Estimates, from a fitted model

For each compound: ML-estimated elastic constant C11 [GPa]; ML-estimated room-temperature thermal conductivity [W/(m K)]; ML-estimated enthalpy of formation [eV atom⁻¹]; ML-estimated melting point [K]
MoCl6 | 18 1.5 -0.88 390
NiSb6Pd | 130 13 -0.23 910
Zn3Se | 90 11 -0.33 900
GdRuB2Ni2 | 320 18 -0.52 1800
Ta3S10 | 74 4.2 -0.91 1300
O1.22S1.9W0.1 | 23 2.8 -0.69 390
Pt0.75Pd0.25 | 320 60 -0.01 1900
CdZn2 | 140 100 -0.01 630
Sc2MnO4 | 230 7.3 -3.40 2300
V0.5Al0.5 | 190 44 -0.26 1800
Al0.05PB0.95 | 310 150 -0.54 2200
Cu2MgMn (space group Fm-3m) | 100 58 -0.08 1100
Sb0.2N1.8 | 23 2.5 0.79 330
AlSe | 100 14 -0.98 1400
Ag0.89Se0.11 | 110 39 -0.04 1100
CdSe0.97S0.03 (space group F-43m, cubic) | 66 5.1 -0.72 1500